Estimates, from a fitted model

For each compound: ML-estimated band gap [eV]; ML-estimated hardness [GPa]
Tl18RhSe4F13 1.59, 0.79
CsNbMoS6 (cesium niobium molybdenum sulfide) 1.72, 1.89
Cd0.7Mg0.3Se 2.46, 1.08
NaInSnS3.92O0.08 2.49, 1.60
KSrAsS4 2.86, 1.28
Zn0.99Be0.01S (zinc beryllium sulfide) 3.72, 2.13
IClO7 3.69, 1.49
KLaEu2ZnSe6 1.47, 2.17